Rough figures, taken from calculations and perturbed at random.

Using approximate HSE06, we find that the acceptor level (0/-1) below E<sub>c</sub> for Hf on Zr's site next to a vacancy of O in monoclinic ZrO2 (P21/c) is about 0.76 eV.
Within approximate r2SCAN (Ansatz, relaxing), the ΔE<sub>seg</sub> per defect for a Σ13(134) grain boundary in Mo with O in hole 3 comes to -1.9 eV.
The approximate r²SCAN number for the impurity energy on the Al sublattice in the first atomic plane of In<sub>0.5</sub>Al<sub>0.5</sub>As, referenced to the principal interfacial site of Sn in place of Al, Ga or In at the interface of In0.5Al0.5As on In0.5Ga0.5As(001) (1.44×10¹⁴ per cm²) is about 0.1 eV.
The approximate r²SCAN value of the energy with respect to the principal interfacial site when replacing Ga in the eighth atomic plane of GaAs for Fe in place of Al or Ga at the interface of AlAs on GaAs(001) (1.56×10¹⁴ per cm²) is about 0.1 eV.
Entry for migration of the In<sub>Ti</sub>–V<sub>Ti</sub> pair in rutile titanium dioxide (-5 charge state) (remark: The guest and the vacancy have formal charges of one sign, so they may repel, and be kept together only by the definition): approximate r²SCAN 3D migration energy barrier E<sub>m</sub> = 1.6 eV.
Checked the approximate r2SCAN+rVV10 with HSE06 band edges conduction band offset (GaSe relative to Bi<sub>2</sub>Te<sub>2</sub>S) for the 2D heterostructure GaSe/Bi<sub>2</sub>Te<sub>2</sub>S and got about 1.32 eV.
Turning to a nearest-neighbor Ta<sub>Hf</sub>–Sc<sub>Hf</sub> pair in HfO<sub>2</sub> (hafnium oxide) (Pca2<sub>1</sub>, No. 29), the approximate PBE0 donor level (+1/0) above E<sub>v</sub> amounts to about 0.35 eV.
Next is In in place of Al or Ga at the interface of Al0.25Ga0.75As on GaAs(001) (1.56×10¹⁴ per cm²), where approximate r²SCAN puts the change in the band offsets of Al<sub>0.25</sub>Ga<sub>0.75</sub>As relative to GaAs at 0.02 eV.
If you need the substitutional impurity energy in the bulk of the germanium, referenced to the principal interfacial site for the Ge/Si<sub>0.25</sub>Ge<sub>0.75</sub>(001) heterojunction with an interfacial Ge or Si atom replaced by Sn (at a coverage of 1.59 × 10¹⁴ atoms cm⁻²) (remark: the alloy is an ordered stand-in), approximate HSE06 gives 0.00 eV.
At the approximate HSE06 level, the metastable transition level (-3/-4) above E<sub>v</sub> for a nearest-neighbor V<sub>Sc</sub>–Mg<sub>Sc</sub> pair in C-type scandium oxide (remark: Mg_Sc–v_Sc(-4) may not be converged) is about 2.06 eV.
For reference, the approximate HSE06 binding energy E<sub>b</sub> for neutral defects (isolated defects minus complex) for F on S's site next to a vacancy of S in 2H-MoS2 (P63/mmc) is about -0.06 eV.
The energy of the highest-lying transition state in which the impurity atom moves for migration of the Pd<sub>Co</sub>–V<sub>Co</sub> pair in fluorite-type cobalt disilicide, according to approximate r²SCAN, is about 2.57 eV.
